- Ca3GeO (space group #221), tin on the oxygen site (Sn_O): ML-DD-RSH-CAM (remark: further charges may be stable) (+1/0) defect level above the top of the valence band 0.11 eV
- LaCuOS (lanthanum copper oxysulfide) (space group #129), zirconium on the lanthanum site (Zr_La): ML-DD-RSH-CAM (remark: further charges may be stable) (+1/0) defect level above the top of the valence band 2.13 eV
- Li3Nb2Zn4Cu3S12 (space group #2), tungsten on the niobium site (W_Nb): ML-DD-RSH-CAM (remark: further charges may be stable) (+1/0) defect level above the top of the valence band 1.56 eV
- CdS (space group Fm-3m), F on S's site: ML-hybrid DFT (HSE06) (remark: further charges may be stable) (+1/0) defect level above the top of the valence band 1.20 eV
- CdZnTe2 (space group #122), indium on the cadmium site (In_Cd): ML-r2SCAN+rVV10 with HSE06 band edges (remark: further charges may be stable) (+1/0) defect level above the top of the valence band 1.79 eV
- ZnGeAsP (space group #24), phosphorus vacancy (V_P): ML-hybrid DFT (HSE06) (remark: further charges may be stable) (+1/0) defect level above the top of the valence band 0.39 eV
- C14H12CdN8S2 (space group #15), nitrogen vacancy (V_N): ML-hybrid DFT (HSE06) (remark: further charges may be stable) (+1/0) defect level above the top of the valence band 2.24 eV
- BaGeTeO6 (space group #188), chlorine on the tellurium site (Cl_Te): ML-hybrid DFT (HSE06) (remark: further charges may be stable) (+1/0) defect level above the top of the valence band 1.83 eV
- BaZnOS (barium zinc oxysulfide) (space group #29), phosphorus on the zinc site (P_Zn): ML-DD-RSH-CAM (remark: further charges may be stable) (+1/0) defect level above the top of the valence band 3.37 eV
- Dy2O3 (dysprosium(III) oxide) (space group #12), lanthanum on the dysprosium site (La_Dy): ML-r2SCAN with HSE06 band edges (remark: further charges may be stable; 4f levels left out) (+1/0) defect level above the top of the valence band 0.54 eV
- CuCdGaS3 (space group #8), indium on the cadmium site (In_Cd): ML-r2SCAN with HSE06 band edges (remark: further charges may be stable) (+1/0) defect level above the top of the valence band 1.37 eV
- Mg2TaN3 (space group C2/m), interstitial Cu: ML-r2SCAN with HSE06 band edges (remark: further charges may be stable) (+1/0) defect level above the top of the valence band 2.18 eV
- Li5PaCdS6 (space group #14), copper on the sulfur site (Cu_S): ML-DD-RSH-CAM (remark: further charges may be stable) (+1/0) defect level above the top of the valence band 2.65 eV
- BeGa2GeN4 (space group I-42m), Mg on Be's site: ML-r2SCAN with HSE06 band edges (remark: further charges may be stable) (+1/0) defect level above the top of the valence band 0.05 eV
- K6Bi3AsO6 (space group #60), oxygen interstitial (O_i): ML-hybrid DFT (HSE06) (remark: further charges may be stable) (+1/0) defect level above the top of the valence band 0.31 eV
- Sr2DyRuO6 (space group #12), chromium on the dysprosium site (Cr_Dy): ML-hybrid DFT (HSE06) (remark: further charges may be stable; 4f levels left out) (+1/0) defect level above the top of the valence band 0.51 eV
- Hg2HfO4 (space group #70), oxygen interstitial (O_i): ML-hybrid DFT (HSE06) (remark: further charges may be stable) (+1/0) defect level above the top of the valence band 0.73 eV
- CaSO4 (calcium sulphate) (space group #88), calcium vacancy (V_Ca): ML-hybrid DFT (HSE06) (remark: further charges may be stable) (+1/0) defect level above the top of the valence band 0.53 eV
- Ga2O3 (gallia) (space group #167), hydrogen interstitial defect (H_i): ML-r2SCAN with HSE06 band edges (remark: further charges may be stable) (+1/0) defect level above the top of the valence band 4.57 eV
- NaNO (space group #14), carbon on the oxygen site (C_O): ML-r2SCAN with HSE06 band edges (remark: further charges may be stable) (+1/0) defect level above the top of the valence band 1.38 eV
- Ba2ScTaO6 (space group #225), titanium on the tantalum site (Ti_Ta): ML-hybrid DFT (HSE06) (remark: further charges may be stable) (+1/0) defect level above the top of the valence band 0.60 eV
- K2Pb(SO4)2 (space group R-3m), Sc on O's site: ML-r2SCAN with HSE06 band edges (remark: further charges may be stable) (+1/0) defect level above the top of the valence band 3.65 eV
- Sc3Re4Pd2Au3O19 (space group #148), hafnium on the scandium site (Hf_Sc): ML-hybrid DFT (HSE06) (remark: further charges may be stable) (+1/0) defect level above the top of the valence band 1.30 eV
- LaY2GaO6 (space group #1), oxygen vacancy (V_O): ML-DD-RSH-CAM (remark: further charges may be stable) (+1/0) defect level above the top of the valence band 4.95 eV